Estimates, from a fitted model

# ML-estimated a lattice parameter [Å]; ML-estimated modulus of compression [GPa]; ML-estimated Debye temperature [kelvin]; ML-estimated volume per atom [Å³]; ML-estimated melting temperature [K]
BaMn₁₂ [I4/mmm] 8.35, 86, 353, 15.1, 1450
LaRu2Ga10 [P42/nnm] 7.85, 98, 302, 17.6, 1211
Yb6Fe21P2 [Fm-3m] 8.53, 118, 324, 14.4, 1494
SiAgPS [P4/nmm] 5.226, 67, 290, 19.4, 1179
Ni₄Sb₁₀.₄₈Sn₁.₅₂ [Im3̄] 8.52, 85, 242, 23, 940
CaH₈C₂W₂N₂O₄ [P3₂21] 7.97, 26.0, 295, 10.8, 775
In₃La₀.₀₈Cr₀.₉₂O₆ [R3̄] 8.62, 190, 449, 12.0, 2090
Li₀.₂Ag₀.₈AlSe₂ [I4̄2d] 6.051, 53, 218, 24, 1188